| crystal | space group | functional | remark | result |
|---|---|---|---|---|
| fcc Pd(100) on rhombohedral Bi$_2$Te$_3$(0001) | - | ML-r2SCAN+rVV10 | this method failed a lab check | interfacial work of separation 2.09 J m-2 |
| In$_{0.5}$Al$_{0.3125}$Ga$_{0.1875}$As/In$_{0.1875}$Al$_{0.6875}$Ga$_{0.125}$Sb interface, coherently strained to (001)-oriented GaSb | - | ML-HSE06 with spin–orbit coupling | this method failed a lab check | valence band offset ΔE$_v$ (positive if lower in In$_{0.1875}$Al$_{0.6875}$Ga$_{0.125}$Sb) -0.39 eV |
| amorphous In$_2$O$_3$–P$_2$O$_5$ (90 mol% In$_2$O$_3$, 10 mol% P$_2$O$_5$) | - | ML-r2SCAN meta-GGA | a learned potential made the glass | ε$_s$ 15.2 |
| Ba2AuIn5 | Cmcm | ML-r2SCAN meta-GGA | - | intraband plasma frequency 2.67 eV |